Estimated by a model fitted to DFT

4H-silicon carbide (P63mc, hexagonal), tungsten diffusing interstitially, q = +1; ML-predicted hybrid DFT (HSE06); migration barrier: 2.6 eV
monoclinic HfO2 (P21/c), I on O's site next to interstitial F; ML-hybrid DFT (HSE06); complex binding energy (energy cost of separating the pair) for (I_O–F_i)^{6+} formed from I_O^{5+} + F_i^{1+}: 1.74 eV